Estimated by a model fitted to DFT

ML-estimated HSE06 predicts that the first-neighbour pair formed by In substituting for Si and C at a site normally held by O in orthorhombic Si2N2O (remark: shallow levels aren't counted) has a transition level for -2/-3 relative to the VBM of 4.66 eV.

ML-estimated HSE06 predicts that the first-neighbour pair formed by a single Fe atom replacing Ga and C substituting for As in CuAu-I ordered InGaAs2 (an ordered alloy) (remark: shallow levels aren't counted) has a ε(0/-1) referenced to the valence band edge of 0.05 eV.

ML-HSE06 gives Nb occupying one Ga site and an empty P lattice site side by side in cubic GaP a fixed-charge binding energy (q = 0) of 1.44 eV.

surrogate HSE06 gives a nearest-neighbor pair of an O atom at an interstitial site and Nb substituting for Ga in β-Ga2O3 a fixed-charge binding energy (q = 0) of 2.4 eV.

ML-predicted HSE06 gives Ca hopping via vacancies in TiO2 (space group I41/amd) (anatase, on Ti's site, paired with a vacancy of Ti, charge -6) a migration barrier of 2.24 eV.

ML-predicted HSE06 predicts that Lu on Hf's site next to Sn on Hf's site in monoclinic HfO2 (space group P21/c) (remark: shallow levels aren't counted) has a +1/0 level, VBM-referenced of 0.24 eV.

ML-HSE06 gives the Zn_Al-Mn_i complex in wurtzite AlN (space group P63mc) a binding energy (positive if they attract) (between neutral defects) of 3.43 eV.

ML-predicted HSE06 predicts that a nearest-neighbor pair of an extra, interstitial copper atom and lithium in place of one beryllium atom in alpha-BeO has a pair binding energy (Li_Be(0) + Cu_i(+2) → Li_Be–Cu_i(+2)) of 1.69 eV.

ML-estimated r2SCAN gives Ge substituting Zn and migrating via a Zn vacancy with charge 0 in zinc-blende ZnSe an energy barrier for diffusion (excluding formation) of 1.77 eV.

estimated HSE06 gives a single Se atom replacing O in the first coordination shell of the Cu-on-Si substitution in α-quartz SiO2 a binding energy (positive if they attract) (Cu_Si(-3) + Se_O(0) → Cu_Si–Se_O(-3)) of 1.15 eV.

ML-r2SCAN predicts that the P_Mo-V_Mo pair in Mo (space group Im-3m) (bcc) has a kinetic barrier to long-range diffusion of 1.49 eV.

ML-predicted HSE06 predicts that As interstitial in the +3 charge state in C (diamond-cubic) has a migration barrier of 4.04 eV.

ML-predicted HSE06 predicts that the Na_Hf-Na_Hf pair in HfZrO4 (space group Pc) (an ordered alloy) (remark: shallow levels aren't counted) has a -4/-6 level, VBM-referenced of 2.29 eV.

ML-predicted HSE06 hybrid DFT predicts that Ge on La's site next to interstitial vanadium (V, which isn't a vacancy) in rhombohedral LaAlO3 (space group R-3c) has an E$_b$ (positive = bound) for (Ge$_{La}$-vanadium$_{i}$) (q = +4) formed from Ge$_{La}$ (q = +1) + vanadium$_{i}$ (q = +3) of 0.9 eV.

ML-predicted HSE06 gives the F_C-Cl_i complex in 4H-SiC a binding energy (positive if they attract) (Fermi level at the valence band's top) of -0.01 eV.

ML-estimated HSE06 gives the nearest-neighbour configuration of the Sn-on-Ge substitution and the In_Ge substitutional defect in alpha-quartz GeO2 (space group P3121) an association energy for In_Ge(0) + Sn_Ge(0) → In_Ge–Sn_Ge(0) of 0.14 eV.